{"compound": "Ti7MnAl4Si12", "space_group": "C2/m", "method": "ML-r²SCAN", "shear elastic modulus [GPa]": 111}
{"compound": "SrS2", "space_group": "I4/mcm", "method": "ML-r²SCAN", "remark": "without LO-TO splitting", "ω_max(Γ) [cm-1]": 469}
{"compound": "CaZnSi", "space_group": "P-6m2", "system": "(11-22) surface", "method": "ML-r²SCAN", "workfunction [eV]": 3.60}
{"compound": "FeAl24B7N32", "space_group": "P1", "method": "ML-r²SCAN", "remark": "without LO-TO splitting", "ω_max(Γ) [cm-1]": 1065}
{"compound": "amorphous C30Te20Se50", "method": "ML-r2SCAN+rVV10", "remark": "a learned potential made the glass", "dens. [g/cm3]": 4.20}
{"compound": "amorphous Sb63Te19Se18", "method": "ML-r2SCAN with HSE06's shift", "remark": "a learned potential made the glass; this method failed a lab check", "predicted optical band gap Eg from the Tauc plot [eV]": 0.38}
{"compound": "Na5TaWS8", "space_group": "P-4", "method": "ML-r²SCAN", "shear elastic modulus [GPa]": 7.9}
{"compound": "In3ScO6", "space_group": "Cmc2_1", "system": "(100) surface, from the bulk band edges", "method": "ML-r²SCAN", "IP [eV]": 6.49}
{"compound": "La0.7Zr0.3OxNy glass (N/(N+O) = 0.24)", "method": "ML-r2SCAN+rVV10", "remark": "a learned potential made the glass", "Young modulus [GPa]": 86}
{"compound": "tetragonal Ta2Ni(211)/cubic Li2Te(111) interface", "method": "ML-r2SCAN+rVV10 with HSE06 band edges", "remark": "this method failed a lab check", "electron Schottky barrier [eV]": 0.76}
{"compound": "BaPb3O8", "space_group": "P21/m", "system": "(100) surface", "method": "ML-r2SCAN+U", "E_surf [J/m2]": 0.57}
{"compound": "interface of In0.125Ga0.875As0.5625P0.4375 with InxGa1−xP (x = 0.375), (001) orientation, at the in-plane lattice constant of InAs", "method": "ML-HSE06 + SOC", "remark": "this method failed a lab check", "valence band offset (In0.125Ga0.875As0.5625P0.4375 relative to In0.375Ga0.625P) [eV]": 0.22}
{"compound": "Rb7Mn2I11", "space_group": "C2", "method": "ML-HSE", "predicted bandgap [eV]": 4.32}
{"compound": "KCuPtS3", "space_group": "P6_3/mcm", "method": "ML-r2SCAN+rVV10", "mean κ_lat at 300 K with no phonon–isotope scattering (r2SCAN phonon BTE) [W/m-K]": 4.7}
{"compound": "tetragonal Ti5Si4(100)/cubic CrN(100) interface", "method": "ML-r2SCAN+rVV10", "remark": "this method failed a lab check", "work of separation W_sep [J/m2]": 2.80}
{"compound": "As34Ge7Te59 glass", "method": "ML-HSE", "remark": "a learned potential made the glass", "predicted band gap Eg excluding band-tail states [eV]": 1.35}
{"compound": "CuZnGaSe3", "space_group": "Cm", "system": "Fe_Zn center", "method": "ML-r2SCAN with HSE06 band edges", "remark": "further charges may be stable", "trap level Et − Ev (0/+) [eV]": 0.21}
{"compound": "C16H12Cl2MnN8", "space_group": "P-1", "method": "ML-HSE", "optical dielectric constant": 2.89}
{"compound": "AuPb2 on GaP(110)", "method": "ML-r2SCAN with HSE06 band edges", "remark": "this method failed a lab check", "electron Schottky barrier [eV]": 1.40}
{"compound": "RhTe on BAs(001)", "method": "ML-r2SCAN with HSE06 band edges", "remark": "this method failed a lab check", "electron Schottky barrier [eV]": 1.48}
{"compound": "double-layer YTe3", "method": "ML-r2SCAN+rVV10", "remark": "this method failed a lab check", "ideal work of separation [J/m2]": 0.380}
{"compound": "BiPuS2", "space_group": "R-3m", "method": "ML-r2SCAN+rVV10", "shear elastic modulus [GPa]": 15.8}
{"compound": "Y2SiP", "space_group": "P-62c", "method": "ML-r²SCAN", "plasma frequency ωp [eV]": 2.66}
{"compound": "c-BN(001) contacted by Mo2C", "method": "ML-r²SCAN", "interface energy [J/m2]": 4.44}
{"compound": "amorphous Al2O3 on SiGe", "method": "ML-r2SCAN with hybrid band edges, after melting in r2SCAN", "remark": "this method failed a lab check", "conduction band offset (Al2O3 relative to SiGe) [eV]": 2.07}
{"compound": "Y2Si2O7", "space_group": "C2/m", "system": "Al_Si center", "method": "ML-HSE", "remark": "further charges may be stable", "trap level Et − Ev (−/0) [eV]": 1.06}
{"compound": "interface of Al0.875Ga0.125As0.375Sb0.625 with CdxMg1−xS (x = 0.25), (001) orientation, at the in-plane lattice constant of Si", "method": "ML-HSE06 + SOC", "remark": "this method failed a lab check", "conduction band offset (Cd0.25Mg0.75S relative to Al0.875Ga0.125As0.375Sb0.625) [eV]": 0.02}
{"compound": "P42/mnm Ti2N(110) on F-43m AlSb(111)B, fit 3", "method": "ML-r2SCAN+rVV10 with HSE06 band edges", "remark": "this method failed a lab check", "electron Schottky barrier [eV]": 0.96}
{"compound": "ordered Sr0.5Ba0.5AuS2", "space_group": "C222_1", "method": "ML-r²SCAN", "predicted bandgap [eV]": 0.54}
{"compound": "amorphous SiO2/HfO2 stack with an oxide layer whose cations are 50% boron and 50% niobium", "method": "ML-r²SCAN", "remark": "a learned potential made the glass; this method failed a lab check; the HfO2 is largely crystalline", "shift in threshold voltage [V]": -0.192}
{"compound": "interface of Ba0.5Ca0.5Zr0.75Ge0.25O3 with LaScO3, (001) orientation, at the in-plane lattice constant of Ba0.5Pb0.5TiO3", "method": "an ML model of a dielectric-dependent hybrid + SOC", "remark": "this method failed a lab check", "valence band offset (Ba0.5Ca0.5Zr0.75Ge0.25O3 relative to LaScO3) [eV]": -0.55}
{"compound": "InAlAs2 covered by Tb0.6Ga0.4O1.5", "method": "ML-r2SCAN with hybrid band edges", "remark": "a learned potential made the glass; this method failed a lab check; 4f levels left out", "conduction band offset (Tb0.6Ga0.4O1.5 relative to InAlAs2) [eV]": 1.09}